Formula & Space group & Case & Method & Remark & Result \\
\hline
amorphous Ge0.16Si0.19Sb0.29Te0.36 & - & - & ML-r2SCAN+rVV10 & a learned potential made the glass & mean coordination number (MCN) 3 \\
C12H8MnN8 & P21 & - & ML-r2SCAN+rVV10 & - & density of states effective mass for electrons 8 m_e \\
BaCa16La3Rh20 & P4/mmm & - & ML-r²SCAN & - & DOS at EF 0.48 per eV per atom \\
Mg21Ti3GeW2 & Pmmn & - & ML-r²SCAN & - & interband part of Im ε(ω) at a photon energy of 2 eV 25 \\
YC2–Si (110) interface & - & - & ML-r2SCAN with HSE06 band edges & this method failed a lab check & Schottky barrier height for holes 0.6 eV \\
Ga2SiTe5 & Pnma & Ga vacancy, in the growth that favours it most & ML-r2SCAN with HSE06 band edges & further charges may be stable & formation energy in the +2 charge state with the Fermi level at the valence band maximum 1.5 eV \\
Ca4Sb2O & I4/mmm & - & ML-r2SCAN+rVV10 and r2SCAN & - & frequency of the highest polar LO mode 405 cm^-1 \\
NiZnGe & P42/mmc & - & ML-r²SCAN & - & spin polarization P of the electric current 20 % \\